the interface of In0.25Ga0.75As0.0625P0.9375 with Ga0.625In0.375P on In0.375Ga0.625As(001) was studied in ML-HSE06 + SOC (remark: this method failed a lab check), where its valence band offset of In0.25Ga0.75As0.0625P0.9375 with respect to In0.375Ga0.625P equals 0.08 eV.
Within ML-HSE06 + SOC, the interface of In0.4375Al0.5625As0.4375P0.5625 with Ga0.4375In0.5625As on InP(110) (remark: this method failed a lab check) is found to have a valence band offset of In0.4375Al0.5625As0.4375P0.5625 with respect to In0.5625Ga0.4375As of -0.44 eV.